* manganese aluminum antimonide (Mn4AlSb) (space group No. 3): ML-r2SCAN meta-GGA vibrational free energy (600 K) -148 meV/atom
* Cd5Ga10Te6Se10S4 (space group No. 160): ML-r2SCAN+rVV10 vibrational free energy (600 K) -185 meV/atom
* RbGeSnP3 (space group No. 8): ML-r2SCAN meta-GGA vibrational free energy (600 K) -154 meV/atom
* AsC2N2H4Ga (space group No. 2): ML-r2SCAN+rVV10 vibrational free energy (600 K) 96 meV/atom
* SbO(VO4) (space group No. 15): ML-r2SCAN meta-GGA vibrational free energy (600 K) -30 meV/atom
* zirconium tin sulfide (Zr2SnS6) (space group No. 12): ML-r2SCAN+rVV10 vibrational free energy (600 K) -126 meV/atom
* zirconium tin carbide (Zr2SnC) (space group No. 194): ML-r2SCAN meta-GGA vibrational free energy (600 K) -107 meV/atom
* zirconium nickel phosphide (ZrNi4P2) (space group No. 136): ML-r2SCAN meta-GGA vibrational free energy (600 K) -105 meV/atom
* B2SiF6 (space group No. 69): ML-r2SCAN+rVV10 vibrational free energy (600 K) -46 meV/atom
* NaMgBO3 (space group No. 15): ML-r2SCAN meta-GGA vibrational free energy (600 K) -4 meV/atom
* GeAs7Rh7S30 (space group No. 155): ML-r2SCAN+rVV10 vibrational free energy (600 K) -105 meV/atom
* InGaSe3 (space group P42/ncm): ML-r2SCAN+rVV10 vibrational free energy (600 K) -191 meV/atom
* strontium tin iridium oxide (Sr6SnIr2O12) (space group No. 12): ML-r2SCAN+U vibrational free energy (600 K) -87 meV/atom
* gallium rhodium fluoride (GaRhF6) (space group No. 148): ML-r2SCAN meta-GGA vibrational free energy (600 K) -57 meV/atom
* CdHgS2 (space group Cm): ML-r2SCAN meta-GGA vibrational free energy (600 K) -204 meV/atom
* Ta7Nb7Pt4 (space group P-3m1): ML-r2SCAN meta-GGA vibrational free energy (600 K) -179 meV/atom
* cesium aluminum titanium oxide (Cs3AlTi2O7) (space group No. 15): ML-r2SCAN meta-GGA vibrational free energy (600 K) -96 meV/atom
* ZnAlLaO4 (space group Imma): ML-r2SCAN meta-GGA vibrational free energy (600 K) -52 meV/atom
* Zn(SbO3)2 (space group R-3): ML-r2SCAN meta-GGA vibrational free energy (600 K) -32 meV/atom
* Cr2SSiO6 (space group P1): ML-r2SCAN+U vibrational free energy (600 K) -4 meV/atom
* BrC2N2H4Mo (space group No. 2): ML-r2SCAN+rVV10 vibrational free energy (600 K) 103 meV/atom
* Ga16H10BaN6O2 (space group P-1): ML-r2SCAN+rVV10 vibrational free energy (600 K) -8 meV/atom
* lanthanum gallium oxide (La4Ga2O9) (space group No. 14): ML-r2SCAN meta-GGA vibrational free energy (600 K) -80 meV/atom
* Ag(O2)4 (space group No. 166): ML-r2SCAN+rVV10 vibrational free energy (600 K) -102 meV/atom